Estimated by a model fitted to DFT

Compound & Symmetry & Case & Method & Remark & Result \\
\hline
monoclinic ZrO2 & P21/c & Ba substituting for Zr in the first coordination shell of Sc on the Zr sublattice & estimated HSE06 & shallow levels aren't counted & location of ε(0/-1) above the valence band edge 0.91 eV \\
rutile (TiO2) & - & Ti_i defect with the Ni_Ti substitutional defect as its nearest neighbour & surrogate HSE06 & shallow levels aren't counted & E(+2/+1) − E_VBM 2.77 eV \\
wurtzite ZnO & - & Al at a Zn site paired with Mn on the Zn site & ML-predicted HSE06 & - & neutral-state association energy 0.08 eV \\
wurtzite AlN & - & complex of Ga substituting for Al and an O interstitial & estimated HSE06 & - & energy lowering upon pairing, Ga_Al(0) + O_i(+1) → Ga_Al–O_i(+1) 0 eV \\